Surrogate-model predictions

We ran estimated r2SCAN+rVV10 on TiSe₂(0001)/Ag(111) and found that its work of separation is 1.05 J/m².
When NbGa₃(112)/SnS(100) is calculated with estimated r2SCAN+rVV10 (remark: this method failed a lab check: work of separation), the work of separation is 0.69 J/m².
We ran estimated r2SCAN+rVV10 on BaNb₄O₆(100)/ZrS(001) and found that its work of separation is 1.39 J/m².
When a Be(0001)/LaAlO₃(10−10) stack is calculated with estimated r2SCAN+rVV10 (remark: this method failed a lab check: a work of adhesion's change between two substrates), the work of separation is 1.08 J/m².
We ran estimated r2SCAN+rVV10 on Cd(10-10)/Bi₂S₃(100) (remark: this method failed a lab check: work of separation) and found that its work of separation is 0.55 J/m².
We ran estimated r2SCAN+rVV10 on LaCd(100)/Ca(100) and found that its work of separation is 1.73 J/m².
When R-3m PtTe(0001) on P63/mmc InSe(0001) is calculated with estimated r2SCAN+rVV10 (remark: this method failed a lab check: work of separation), the work of separation is 0.37 J/m².
We ran estimated r2SCAN+rVV10 on Al(001) on MoO2(100) (tugarinovite structure) (remark: this method has passed no lab check, and failed one on pairs that react) and found that its work of separation is 2.2 J/m².